Output of a DFT surrogate for known or invented materials (not calculations)

YbF2 [P63/mmc] | ML-r2SCAN | compression modulus 90 GPa
monoclinic O6 P2 Zn1 [#12], P-on-Zn antisite defect, growth conditions giving the lowest defect formation energy | ML-r2SCAN with HSE06 band edges (remark: further charges may be stable) | formation energy for EF in the middle of the band gap 2.14 eV
cubic TiPtGe(110)/orthorhombic ThS2(011) junction | ML-r2SCAN+rVV10 (remark: this method failed a lab check) | ideal work of separation (W_sep) 1.71 J m-2
hcp Tl(10-10)/cubic Sc4C3(100) interface | ML-r2SCAN+rVV10 with HSE06 band edges (remark: this method failed a lab check) | electron Schottky barrier 0.73 eV
Si0.8125Ge0.1875/Si0.75Ge0.25 interface, coherently strained to (001)-oriented Zn0.875Cd0.125Se | ML-HSE06 + SOC (remark: this method failed a lab check) | conduction band lineup (second layer measured from the first layer) 0.06 eV
trigonal Zr5Te6(10-11)/rhombohedral CrI3(0001) interface | ML-r2SCAN+rVV10 with HSE06 band edges (remark: this method failed a lab check) | electron Schottky barrier 0.48 eV
tetragonal Be2 Mg3 S6 Zn1 [#122], substitutional vanadium impurity at the Mg site | an ML model of the study of a defect (r2SCAN+rVV10, against HSE06's band edges, with one trapped carrier's self-interaction removed) (remark: further charges may be stable) | defect formation energy (DFE) with EF at the center of the band gap, under defect-favoring growth conditions 0.95 eV
a-Al0.44Sr0.4Si0.1Ga0.06O1.35 | ML-r2SCAN (remark: a learned potential made the glass) | dielectric constant κ (static) 9.9
rhombohedral La11 Mn3 Ru18 [#166] | ML-HSE06 | predicted E_gap 0.00 eV
hexagonal Mg(0001)/cubic RbI(100) interface | ML-r2SCAN+rVV10 with HSE06 band edges (remark: this method failed a lab check) | electron Schottky barrier 1.80 eV
trigonal Mn1 Ni9 Sn6 Ti2 Zn6 [#156] | ML-r2SCAN | formation energy -0.27 eV atom⁻¹
TiN(001)/KMgF3(110) stack | ML-r2SCAN+rVV10 (remark: this method failed a lab check) | separation work 0.63 J m-2
Sc2N [P42/mnm] | ML-r2SCAN | resistivity ρ at 300 K 28.3 μΩ·cm
monoclinic Al2 Ca4 O11 Si2 [#5], substitutional Mg impurity at the Al site | ML-r2SCAN with HSE06 band edges (remark: further charges may be stable) | (0/1-) thermodynamic transition level above the valence band edge 1.36 eV
W0.84Mg0.16 metallic glass | ML-r2SCAN (remark: a learned potential made the glass; the modulus is about 15% above a fully relaxed glass's) | E 176 GPa
monoclinic Ca5 Mg1 S12 Sn4 [#9] | ML-HSE06 | high-frequency dielectric constant 6.01